Surrogate-model predictions

According to ML-predicted r2SCAN+rVV10, the trigonal Tm<sub>2</sub>O<sub>2</sub>S (0001)/cubic BaF<sub>2</sub> (111) interface has an interface separation energy of 0.7 J m⁻².

According to ML-predicted r2SCAN+rVV10, the face-centered cubic Pd (111)/cubic Fe<sub>3</sub>O<sub>4</sub> (111) interface has an interface separation energy of 3.5 J m⁻².

According to ML-predicted r2SCAN+rVV10, the α-Co<sub>2</sub>Si (100)/cubic RbCl (110) interface (remark: this method failed a lab check: work of separation) has an interface separation energy of 0.6 J m⁻².

According to ML-predicted r2SCAN+rVV10, R32 Ni3Se2(10-11) on R-3m NaScO2(10-11) (remark: this method failed a lab check: work of separation) has an interface separation energy of 0.6 J m⁻².

At the ML-predicted r2SCAN+rVV10 level, P63/mmc NbSe2(0001) on C2/c Nb2O5(001) (remark: this method failed a lab check: work of separation) shows an interface separation energy of 0.2 J m⁻².

At the ML-predicted r2SCAN+rVV10 level, the face-centered cubic Rh (111)/anosovite-type Ta<sub>3</sub>N<sub>5</sub> (001) interface (remark: this method failed a lab check: work of separation) shows an interface separation energy of 2.5 J m⁻².

At the ML-predicted r2SCAN+rVV10 level, P21/m Ta2Se3(10-1) on P63/mmc Zr3Al3C5(0001) shows an interface separation energy of 1.5 J m⁻².

According to ML-predicted r2SCAN+rVV10, Tl(0001) on YSi(111) (CrB structure) (remark: this method has passed no lab check, and failed one on pairs that react) has a work of interfacial separation per unit area of 1.1 J m⁻².

According to ML-predicted r2SCAN+rVV10, the orthorhombic perovskite SrRuO<sub>3</sub> (100)/cubic YB<sub>12</sub> (110) interface has an interface separation energy of 3.3 J m⁻².

At the ML-predicted r2SCAN+rVV10 level, Fddd TiGe2(001) on Cmc21 Si2N2O(010) (remark: this method failed a lab check: work of separation) shows an interface separation energy of 2 J m⁻².

At the ML-predicted r2SCAN+rVV10 level, the cubic ZrMo<sub>2</sub> (111)/hexagonal BN (0001) interface (remark: this method failed a lab check: work of separation) shows an interface separation energy of 0.9 J m⁻².

According to ML-predicted r2SCAN+rVV10, the γ-Sr<sub>2</sub>GeSe<sub>4</sub> (100)/orthorhombic Ag<sub>2</sub>BaSnS<sub>4</sub> (001) interface has an interface separation energy of 0.4 J m⁻².